Machine-learning estimates, not calculations

the CaHBr (001)/Mg$_3$Sb$_2$ (0001) interface was studied in ML-r²SCAN+rVV10, where its ideal work of separation equals 0.25 J/m2.
the ZrSi$_2$ (010)/BiGaO$_3$ (100) interface was studied in ML-r²SCAN+rVV10 (remark: this method failed a lab check: work of separation), where its ideal work of separation equals 2.7 J/m2.
Pb(001) on TiSi2(001) (C49 structure) was studied in ML-r²SCAN+rVV10 (remark: this method has passed no lab check, and failed one on pairs that react), where its ideal work of separation equals 1.22 J/m2.
the TaN (10-10) (P-6m2)/PdF$_4$ (010) interface was studied in ML-r²SCAN+rVV10 (remark: this method failed a lab check: work of separation), where its ideal work of separation equals 4.15 J/m2.
I4/m CsAgO(101) on P63/mmc WSe2(0001) was studied in ML-r²SCAN+rVV10, where its ideal work of separation equals 0.21 J/m2.
Within ML-r²SCAN+rVV10, the LaLuO$_3$ (100)/CaZrO$_3$ (100) interface is found to have an ideal work of separation of 2.99 J/m2.
the VRh$_3$ (110)/CuAlS$_2$ (110) interface was studied in ML-r²SCAN+rVV10 (remark: this method failed a lab check: work of separation), where its ideal work of separation equals 2.76 J/m2.
Ni (111) bonded to MoO$_2$ (100) was studied in ML-r²SCAN+rVV10 (remark: this method has passed no lab check, and failed one on pairs that react), where its ideal work of separation equals 2.05 J/m2.
Within ML-r²SCAN+rVV10, the Pd$_7$Se$_4$ (110)/PdSi (111) interface is found to have an ideal work of separation of 2.72 J/m2.
Fd-3m YRh2(111) on Pn-3m SiC2N4(111) was studied in ML-r²SCAN+rVV10 (remark: this method failed a lab check: work of separation), where its ideal work of separation equals 2.05 J/m2.
Within ML-r²SCAN+rVV10, the Ta$_2$C (0001)/Sc$_3$InN (111) interface is found to have an ideal work of separation of 4.45 J/m2.
Within ML-r²SCAN+rVV10, the ZrNi$_3$ (10-10)/LaMg (110) interface is found to have an ideal work of separation of 3.29 J/m2.
Within ML-r²SCAN+rVV10, the Co$_2$FeGa (111)/trigonal Pr$_2$O$_3$ (0001) interface (remark: this method failed a lab check: work of separation) is found to have an ideal work of separation of 2.24 J/m2.
the Mo$_3$B$_2$ (110)/LaCuO$_3$ (11-20) interface was studied in ML-r²SCAN+rVV10, where its ideal work of separation equals 5.21 J/m2.
Im-3m Li(110) on F-43m TaRuSb(100) was studied in ML-r²SCAN+rVV10 (remark: this method failed a lab check: work of separation), where its ideal work of separation equals 1.91 J/m2.
Within ML-r²SCAN+rVV10, I41/a BaMoO4(001) on Fm-3m MgS(100) is found to have an ideal work of separation of 0.63 J/m2.
Within ML-r²SCAN+rVV10, the CaCrO$_4$ (100)/hexagonal MoTe$_2$ (0001) interface is found to have an ideal work of separation of 0.36 J/m2.
the ZrC (100)/ZrIr$_3$ (111) interface was studied in ML-r²SCAN+rVV10, where its ideal work of separation equals 3.17 J/m2.
Within ML-r²SCAN+rVV10, CoAl (110) bonded to SrMoO$_4$ (112) (remark: this method failed a lab check: a work of adhesion's change between two substrates) is found to have an ideal work of separation of 0.87 J/m2.
Within ML-r²SCAN+rVV10, the Nb$_3$Al$_2$C (100)/ZnAl$_2$S$_4$ (100) interface (remark: this method failed a lab check: work of separation) is found to have an ideal work of separation of 2.1 J/m2.
the LaTe (100)/monoclinic Al$_2$O$_3$ (100) interface was studied in ML-r²SCAN+rVV10 (remark: this method failed a lab check: work of separation), where its ideal work of separation equals 0.43 J/m2.
the ScB$_2$ (11-20)/Sr$_2$PdO$_3$ (001) interface was studied in ML-r²SCAN+rVV10 (remark: this method failed a lab check: work of separation), where its ideal work of separation equals 1.65 J/m2.
the Sb$_2$Te (0001)/CdP$_2$ (100) interface was studied in ML-r²SCAN+rVV10 (remark: this method failed a lab check: work of separation), where its ideal work of separation equals 0.46 J/m2.
the Fe$_3$Al$_2$Si$_4$ (001)/La$_2$BiO$_2$ (103) interface was studied in ML-r²SCAN+rVV10, where its ideal work of separation equals 1.65 J/m2.
Within ML-r²SCAN+rVV10, the PdCoO$_2$ (0001)/MoN (10-11) interface is found to have an ideal work of separation of 4.49 J/m2.
Within ML-r²SCAN+rVV10, the TaSb$_2$ (001)/LaN (100) interface (remark: this method failed a lab check: work of separation) is found to have an ideal work of separation of 1.98 J/m2.
the Sr$_2$TiO$_4$ (001)/CuPN$_2$ (101) interface was studied in ML-r²SCAN+rVV10, where its ideal work of separation equals 1.48 J/m2.
Within ML-r²SCAN+rVV10, the SrPd$_5$ (0001)/Ti$_3$O (0001) interface is found to have an ideal work of separation of 5.83 J/m2.
Within ML-r²SCAN+rVV10, the TaSi$_2$ (10-10)/GeSe (100) interface (remark: this method failed a lab check: work of separation) is found to have an ideal work of separation of 1.65 J/m2.
the Pd$_2$Si (10-10)/cubic HfO$_2$ (111) interface was studied in ML-r²SCAN+rVV10 (remark: this method failed a lab check: work of separation), where its ideal work of separation equals 1.23 J/m2.
P-3m1 NiTe2(0001) on Pm-3m Ba3SnO(111) was studied in ML-r²SCAN+rVV10, where its ideal work of separation equals 1.51 J/m2.
Within ML-r²SCAN+rVV10, Cmcm Pd3S(111) on P4/mmm SrNb4O6(001) is found to have an ideal work of separation of 1.81 J/m2.